Rough figures, taken from calculations and perturbed at random.

Result for Tl_Ge or Tl_Si at the Si0.5Ge0.5/Si(110) interface (incorporated dose: 1.19x10^14 at/cm2) (remark: the alloy is an ordered stand-in), approximate DFT (r2SCAN) level, dopant energy at the interface relative to that in bulk Si0.5Ge0.5: about 0.1 eV.
Applied to the Zn-on-Ga or Zn-on-In substitutional defect at the interface of In0.25Ga0.75As on (001) GaAs (incorporated dose: 0.78x10^14 at/cm2), approximate DFT (r2SCAN) gives the dopant energy at the interface relative to that in bulk GaAs as -0.12 eV.
As for Sb_Ge or Sb_Si at the Si0.5Ge0.5/Si(111) interface (incorporated dose: 1.95x10^14 at/cm2) (remark: the alloy is an ordered stand-in), the dopant energy at the interface relative to that in bulk Si0.5Ge0.5 with approximate hybrid DFT (HSE06) comes out at -0.08 eV.
When Mg_Ge or Mg_Si at the Si0.5Ge0.5/Si(111) interface (incorporated dose: 1.95x10^14 at/cm2) (remark: the alloy is an ordered stand-in) is treated with approximate hybrid DFT (HSE06), the interfacial segregation energy (Si bulk reference) is about -0.49 eV.
The approximate hybrid DFT (HSE06) number for the dopant energy at the interface relative to that in bulk Si0.5Ge0.5 of the Si0.5Ge0.5/Ge(001) interface containing H interstitials (incorporated dose: 1.55x10^14 at/cm2) (remark: the alloy is an ordered stand-in) is about 0.04 eV.
Modelling the S-on-As or S-on-P substitutional defect at the interface of In0.5Ga0.5P on (001) GaAs (incorporated dose: 1.56x10^14 at/cm2) with approximate DFT (r2SCAN), one finds that the dopant energy at the interface relative to that in bulk GaAs is -0.25 eV.
For C in place of As at the interface of Al0.25Ga0.75As on GaAs(001) (0.78×10¹⁴ per cm²), the dopant energy at the interface relative to that in bulk GaAs at the approximate DFT (r2SCAN) level of theory is about -0.1 eV.
With the approximate DFT (r2SCAN) functional, the dopant energy at the interface relative to that in bulk In0.5Ga0.5As for the S-on-As or S-on-P substitutional defect at the interface of In0.5Ga0.5As on (001) InP (incorporated dose: 1.43x10^14 at/cm2) works out to about 0.0 eV.
Evaluating the interfacial segregation energy (Si bulk reference) for Zn_Ge or Zn_Si at the Si0.75Ge0.25/Si(001) interface (incorporated dose: 1.69x10^14 at/cm2) (remark: the alloy is an ordered stand-in) with approximate DFT (r2SCAN) gives -0.28 eV.
Evaluating the interfacial segregation energy (Ge bulk reference) for Li in an interfacial interstitial site of the Ge-on-Si0.25Ge0.75(001) heterostructure (incorporated dose: 1.59x10^14 at/cm2) (remark: the alloy is an ordered stand-in) with approximate hybrid DFT (HSE06) gives about -0.02 eV.
For the Si0.5Ge0.5/Ge(001) heterojunction with an interfacial Ge or Si atom replaced by S (incorporated dose: 1.55x10^14 at/cm2) (remark: the alloy is an ordered stand-in), the approximate DFT (r2SCAN) dopant energy at the interface relative to that in bulk Si0.5Ge0.5 is 0.02 eV.
This section concerns an interfacial Ge impurity occupying the Al, Ga or In site in the In0.5Al0.5P-on-In0.5Ga0.5P(001) heterostructure (incorporated dose: 1.55x10^14 at/cm2), whose dopant energy at the interface relative to that in bulk In0.5Ga0.5P in approximate hybrid DFT (HSE06) is about 0.00 eV.
For the Si0.5Ge0.5/Si(110) interface containing Cu interstitials (incorporated dose: 1.19x10^14 at/cm2) (remark: the alloy is an ordered stand-in), the approximate hybrid DFT (HSE06) dopant energy at the interface relative to that in bulk Si0.5Ge0.5 is about -0.2 eV.
The approximate DFT (r2SCAN) data give the dopant energy at the interface relative to that in bulk InP for the Zn-on-Ga or Zn-on-In substitutional defect at the interface of In0.5Ga0.5As on (001) InP (incorporated dose: 0.72x10^14 at/cm2) as about -0.24 eV.
For Tl incorporated on Ge or Si sites at the boundary between the Ge layer and the underlying Si(001) (incorporated dose: 0.84x10^14 at/cm2), approximate DFT (r2SCAN) gives the interfacial segregation energy (Ge bulk reference) as 0.17 eV.
Entry for Cu_i at the In0.5Al0.5P/In0.5Ga0.5P(001) heterointerface (incorporated dose: 0.78x10^14 at/cm2): approximate DFT (r2SCAN) dopant energy at the interface relative to that in bulk In0.5Al0.5P = 0.0 eV.
